# ML estimates for possibly hypothetical materials (not calculations)

We ran ML-r2SCAN on HfRh4Zn3 intermetallic (P4/mmm) and found that its bulk modulus is 197 GPa. We ran ML-r2SCAN on Y2TaO5 (yttrium tantalum oxide) (Immm) and found that its bulk modulus is 164 GPa. We ran ML-r2SCAN on Ti2PtNi3As3 (titanium platinum nickel arsenide) (Amm2) and found that its bulk modulus is 174 GPa. When Li2UF6 (lithium uranium fluoride) (P-31m) is calculated with ML-r²SCAN+U, the bulk modulus is 73 GPa. When SrAg5Sn2 intermetallic (Immm) is calculated with ML-r2SCAN, the bulk modulus is 63 GPa. We ran ML-r2SCAN on Mg3Al3Zn4Si2 (magnesium aluminum zinc silicide) (Pnnm) and found that its bulk modulus is 73 GPa. We ran ML-r2SCAN on Hf6Zr3AlFe3 (C2/m) and found that its bulk modulus is 112 GPa. We ran ML-r2SCAN on YCoAl4 intermetallic (Pmma) and found that its bulk modulus is 103 GPa.